Surrogate-model predictions

Formula	Functional	Remark	Result
Y(0001)/NbB(111) (CrB structure)	ML-estimated r²SCAN+rVV10	this method has passed no lab check, and failed one on pairs that react	interfacial cleavage energy 3.27 J/m^2
YVO₄(100) covered by TaAs(101)	ML-estimated r²SCAN+rVV10	this method failed a lab check: work of separation	work of separation (WoS) 1.26 J/m^2
Ca₄As₂O(101) covered by Hf₂Ge(112)	ML-estimated r²SCAN+rVV10	this method failed a lab check: work of separation	work of separation (WoS) 1.56 J/m^2
rhombohedral Al₂O₃(0001) covered by PrPt₂(111)	ML-estimated r²SCAN+rVV10	this method failed a lab check: work of separation	work of separation (WoS) 2.49 J/m^2